compound & symmetry & theory & result \\
\hline
W2Hf3Si & P6_3/mmc & ML-r²SCAN & Drude plasma energy ħΩ_p 3.53 eV \\
Ga3SiB6Mo2 & I4/mmm & ML-r²SCAN & Drude plasma energy ħΩ_p 4.12 eV \\
NbRhIr2 & P4/mmm & ML-r²SCAN & Drude plasma energy ħΩ_p 5.95 eV \\
LaY4Zr3N8 & R-3m & ML-r²SCAN & Drude plasma frequency calculated with r2SCAN 5.15 eV \\
Lu4PdGa12 & Im-3m & ML-r²SCAN & Drude plasma energy ħΩ_p 3.54 eV \\
Al6ZrTi2 & P6/mmm & ML-r²SCAN & Drude plasma energy ħΩ_p 3.19 eV \\
WGa6In6 & Immm & ML-r²SCAN & Drude plasma energy ħΩ_p 4.31 eV \\
Mg2PdRh5 & Pbam & ML-r²SCAN & Drude plasma energy ħΩ_p 4.68 eV \\
Tm5Ir3 & P4/ncc & ML-r²SCAN & Drude plasma energy ħΩ_p 1.87 eV \\
Pd13As2 & P-1 & ML-r²SCAN & Drude plasma energy ħΩ_p 3.30 eV \\
NbZn4Mo & P6_3/mmc & ML-r²SCAN & Drude plasma energy ħΩ_p 3.10 eV \\
La2Nb2Si2N & I4/mmm & ML-r²SCAN & Drude plasma energy ħΩ_p 2.96 eV \\
Y2Zn6Si3 & P-62m & ML-r²SCAN & Drude plasma energy ħΩ_p 2.09 eV \\
TiMn4Al8 & I4/mmm & ML-r²SCAN & Drude plasma energy ħΩ_p 3.01 eV \\
Ti5Nb3Ir6Pt4W2 & Fm-3m & ML-r²SCAN & Drude plasma energy ħΩ_p 2.94 eV \\
NiAg3Zn4 & P4/mmm & ML-r²SCAN & Drude plasma energy ħΩ_p 7.71 eV \\
Sr8In3Ag2Pt2Rh18 & P-6m2 & ML-r²SCAN & Drude plasma energy ħΩ_p 2.79 eV \\
LiMnAl5CrPt6 & Fm-3m & ML-r²SCAN & Drude plasma energy ħΩ_p 5.10 eV \\
Ta2ZnCoRh18W2 & R3m & ML-r²SCAN & Drude plasma energy ħΩ_p 3.81 eV \\
YTi2Ga4 & I4/mmm & ML-r²SCAN & Drude plasma energy ħΩ_p 3.00 eV \\
La3Ga2Pt3 & Cmcm & ML-r²SCAN & Drude plasma energy ħΩ_p 2.85 eV \\
YSn4SbSe12 & P63/mmc & ML-r2SCAN+rVV10 & Drude plasma energy ħΩ_p 0.72 eV \\
Ta2S3 & C2/m & ML-r2SCAN+rVV10 & Drude plasma energy ħΩ_p 2.05 eV \\
V3Pt & Pm-3n & ML-r²SCAN & Drude plasma energy ħΩ_p 2.56 eV \\